Output of a DFT surrogate for materials that may not exist (not first-principles results).

Ga4CuAu2 [#166] by ML-DFT-r2SCAN -> unscreened plasma energy of free electrons 7.6 eV